Predictions of a model fitted to DFT for real and hypothetical materials

Formula  Theory  Remark  ΔE$_{form}$ [eV per atom]
amorphous Se$_{60}$Hf$_{26}$As$_{14}$  ML-r2SCAN+rVV10  a learned potential made the glass  -1.05
amorphous W82Ti18 oxide  ML-r2SCAN+rVV10  a learned potential made the glass  -2.37
amorphous Se$_{50}$Ga$_{36}$As$_{14}$  ML-r2SCAN+rVV10  a learned potential made the glass  -0.47
amorphous Ta$_{2}$O$_{5}$–ZrO$_{2}$–Nb$_{2}$O$_{5}$–Y$_{2}$O$_{3}$ (33.6 mol% Ta$_{2}$O$_{5}$, 40 mol% ZrO$_{2}$, 17.6 mol% Nb$_{2}$O$_{5}$, 8.8 mol% Y$_{2}$O$_{3}$)  ML-r2SCAN+rVV10  a learned potential made the glass  -3.23
amorphous TeO$_{2}$–Al$_{2}$O$_{3}$–Bi$_{2}$O$_{3}$ (83 mol% TeO$_{2}$, 11.1 mol% Al$_{2}$O$_{3}$, 5.8 mol% Bi$_{2}$O$_{3}$)  ML-r2SCAN+rVV10  a learned potential made the glass  -1.46
amorphous B$_{48}$C$_{36}$Lu$_{10}$N$_{6}$ (2.921 g/cm3)  ML-r2SCAN+rVV10  a learned potential made the glass  0.00
amorphous Co69B14Si17  ML-DFT (r2SCAN)  a learned potential made the glass  -0.08
amorphous Zr55Hf31Ge14 oxide  ML-r2SCAN+rVV10  a learned potential made the glass  -3.42
amorphous W$_{0.87}$B$_{0.08}$Al$_{0.05}$O$_{1.94}$N$_{0.58}$  ML-r2SCAN+rVV10  a learned potential made the glass  -1.97
amorphous Si72Al28 oxynitride with 43% N  ML-r2SCAN+rVV10  a learned potential made the glass  -2.12
amorphous H$_{55}$Si$_{18}$N$_{18}$Co$_{9}$ (2.153 g/cm3)  ML-r2SCAN+rVV10  a learned potential made the glass  -0.33
amorphous P63Lu17Sr12Ca8 oxide  ML-r2SCAN+rVV10  a learned potential made the glass  -2.87
amorphous C$_{43}$Ge$_{47}$H$_{10}$ (2.506 g/cm3)  ML-r2SCAN+rVV10  a learned potential made the glass  0.36
amorphous Zr45Al41In14 oxide  ML-r2SCAN+rVV10  a learned potential made the glass  -3.25
amorphous Si$_{0.41}$Zr$_{0.36}$B$_{0.23}$O$_{0.94}$N$_{0.63}$  ML-r2SCAN+rVV10  a learned potential made the glass  -2.30
amorphous In33Se44Ti23  ML-r2SCAN+rVV10  a learned potential made the glass  -0.63